Machine-learning estimates, not calculations

Task: estimate the surrogate DFT-HSE06 result for interstitial F next to interstitial Fe in InGaZnO4 (P2/m) (an ordered alloy).
Answer: binding energy of the complex for F_i⁰ + Fe_i³⁺ -> (F_i–Fe_i)³⁺ (isolated defects minus complex) 1.02 eV

Q: What does ML-estimated DFT-HSE06 give for a Cr_i-v_N pair in GaN?
A: The binding energy of the complex for v_N⁰ + Cr_i⁰ -> (v_N–Cr_i)⁰ (isolated defects minus complex) is 2.5 eV.

Q: What does ML-predicted DFT-r2SCAN give for diffusion of rhodium-site chromium via rhodium vacancies in Rh?
A: The migration barrier is 1.71 eV.

Task: estimate the estimated DFT-HSE06 result for a Ni_i-F_i pair in 4H-CSi (No. 186).
Answer: binding energy of the complex for Fermi level in the middle of the gap (isolated defects minus complex) 0.55 eV

Q: What does ML-estimated DFT-HSE06 give for a Cr_i-Se_Si pair in Si (remark: shallow levels aren't counted)?
A: The (+/0) CTL above the VBM is 1.03 eV.

Task: estimate the ML-DFT-HSE06 result for interstitial F next to interstitial H in C (Fd-3m).
Answer: binding energy of the complex for neutral pair from neutral constituents (isolated defects minus complex) 4.17 eV

Task: estimate the ML-estimated DFT-r2SCAN result for Y migration by the vacancy mechanism in MgO (Fm-3m) (rock-salt, on Mg's site, paired with a vacancy of Mg, charge -1).
Answer: migration barrier 2.94 eV

Task: estimate the surrogate DFT-HSE06 result for a Fe_i-Be_Zr pair in zircon (O4SiZr) (remark: shallow levels aren't counted).
Answer: (+/0) CTL above the VBM 2.36 eV

Q: What does ML-estimated DFT-HSE06 give for a P_O-Be_Si pair in alpha-quartz O2Si (No. 154) (remark: shallow levels aren't counted)?
A: The (-/2-) CTL above the VBM is 5.63 eV.

Q: What does estimated DFT-r2SCAN give for S_i diffusion in wurtzite BeO (neutral)?
A: The migration barrier is 1.47 eV.

Q: What does estimated DFT-HSE06 give for B on Zr's site next to a vacancy of O in HfZrO4 (Pc) (an ordered alloy)?
A: The binding energy of the complex for B_Zr⁻ + v_O⁻ -> (B_Zr–v_O)²⁻ (isolated defects minus complex) is 0.63 eV.

Task: estimate the surrogate DFT-HSE06 result for a Na_Cd-Ge_Cd pair in CdTe.
Answer: binding energy of the complex for Fermi level at the valence band maximum (isolated defects minus complex) 0.67 eV

Q: What does ML-predicted DFT-HSE06 give for a Li_i-Zr_Al pair in theta-Al2O3 (No. 12) (remark: shallow levels aren't counted)?
A: The (2+/+) CTL below the CBM is 1.89 eV.

Task: estimate the surrogate DFT-r2SCAN result for N migration by the interstitial mechanism in HfO2 (Pca21) (polar orthorhombic, charge +5).
Answer: migration barrier 1.34 eV

Q: What does surrogate DFT-HSE06 give for a Nb_W-In_W pair in 2H-Se2W (No. 194)?
A: The binding energy of the complex for In_W⁰ + Nb_W⁻ -> (In_W–Nb_W)⁻ (isolated defects minus complex) is 0.01 eV.

Task: estimate the ML-estimated DFT-HSE06 result for Mo on Ga's site next to interstitial Li in zinc-blende GaSb (F-43m).
Answer: binding energy of the complex for neutral pair from neutral constituents (isolated defects minus complex) 0.57 eV

Q: What does ML-DFT-HSE06 give for a Be_i-Al_Ge pair in Ge?
A: The binding energy of the complex for Al_Ge⁻ + Be_i⁰ -> (Al_Ge–Be_i)⁻ (isolated defects minus complex) is 0.32 eV.

Q: What does estimated DFT-HSE06 give for Li on Ga's site next to interstitial Mn in beta-Ga2O3 (C2/m)?
A: The binding energy of the complex for Li_Ga²⁻ + Mn_i²⁺ -> (Li_Ga–Mn_i)⁰ (isolated defects minus complex) is 2.67 eV.

Q: What does ML-estimated DFT-HSE06 give for a Sr_Cu-Be_Cu pair in Cu2O (No. 224)?
A: The binding energy of the complex for neutral pair from neutral constituents (isolated defects minus complex) is 1.2 eV.

Task: estimate the ML-predicted DFT-HSE06 result for Mg on Zr's site next to interstitial Fe in monoclinic ZrO2 (P21/c).
Answer: binding energy of the complex for Mg_Zr²⁻ + Fe_i⁰ -> (Mg_Zr–Fe_i)²⁻ (isolated defects minus complex) 0.49 eV

Q: What does ML-estimated DFT-HSE06 give for a Nb_La-C_O pair in hexagonal La2O3?
A: The binding energy of the complex for Fermi level at the conduction band minimum (isolated defects minus complex) is 0.44 eV.

Q: What does ML-estimated DFT-HSE06 give for a Zn_Y-Sr_Y pair in bixbyite O3Y2 (remark: shallow levels aren't counted)?
A: The (-/2-) CTL above the VBM is 1.46 eV.

Q: What does ML-predicted DFT-HSE06 give for a Cu_i-S_P pair in InP (remark: shallow levels aren't counted)?
A: The (2+/0) CTL above the VBM is 1.31 eV.

Q: What does ML-DFT-HSE06 give for Mo on Al's site next to interstitial N in rhombohedral LaAlO3 (R-3c)?
A: The binding energy of the complex for Mo_Al³⁺ + N_i³⁺ -> (Mo_Al–N_i)⁶⁺ (isolated defects minus complex) is -1.4 eV.